Learned estimates of DFT results for possibly hypothetical materials (not calculations):

Se-Sb-B glass (36 at.% Sb and 20 at.% B, balance Se)
functional: ML-r²SCAN with HSE06's shift
remark: a learned potential made the glass; this method failed a lab check
estimated Tauc gap: 0.99 eV

InON glass (47.5 at.% In, 15.2 at.% O and 37.3 at.% N)
functional: ML-r²SCAN with HSE06's shift
remark: a learned potential made the glass; this method failed a lab check
estimated Tauc gap: 1.35 eV

SiGe (Ge fraction 0.5625)/SiGe (Ge fraction 0.25) heterostructure, coherently strained to (001)-oriented InP
functional: ML-HSE06 + spin-orbit coupling
remark: this method failed a lab check
hole barrier from the first layer into the second: 0.17 eV

spodumene (AlLiSi2O6), point defect Ir_O
functional: ML-r²SCAN with HSE06 band edges
remark: further charges may be stable
transition level above valence band (0/-1): 4.39 eV

aluminum silicon germanium strontium oxide glass (Al0.34Si0.32Ge0.26Sr0.08O1.75)
functional: ML-r²SCAN with HSE06's shift
remark: a learned potential made the glass; this method failed a lab check
estimated Tauc gap: 5.29 eV

Cr2BiYO6 (#146)
functional: ML-r²SCAN+U
remark: without LO-TO splitting
top optical phonon: 664 cm-1

film of CuZn(110) on rutile-type germanium dioxide (110)
functional: ML-r²SCAN+rVV10
remark: this method failed a lab check
work of separation: 1.20 J/m²

CoTlF5 (#15), (1 1 0)-oriented surface, from the bulk band edges
functional: ML-r²SCAN+U
ionization energy: 7.82 eV

U2Ga3Si4Ni5Sn2 (#6)
functional: ML-r2SCAN
phonon-limited resistivity at 300 K: 57 μΩ cm

CaS2O6 (#146)
functional: ML-DD-RSH-CAM with spin-orbit coupling
estimated band gap: 10.17 eV

RbAsSe2 (#7)
functional: ML-r²SCAN+rVV10
shear modulus: 7.0 GPa

Bi8ScCa2K9 (#72)
functional: ML-r²SCAN+rVV10
energy of formation: -0.65 eV/atom